According to ML-r²SCAN+rVV10, Y₂C (10-14) (R-3m) grown on TlI (010) (Cmcm) (remark: this method failed a lab check) has an ideal work of separation of 1.0 J m-2.
At the ML-r²SCAN+rVV10 level, Im-3m Ta(100) on I-42d CuInS2(101) (remark: this method failed a lab check) shows an ideal work of separation of 3.4 J m-2.
At the ML-r²SCAN+rVV10 level, LaOS (110) (Cmce) grown on LaMg₂ (111) (Fd-3m) (remark: this method failed a lab check) shows an ideal work of separation of 2.3 J m-2.
According to ML-r²SCAN+rVV10, Pd (111) (Fm-3m) grown on BeTe (110) (F-43m) (remark: this method failed a lab check) has an ideal work of separation of 1.9 J m-2.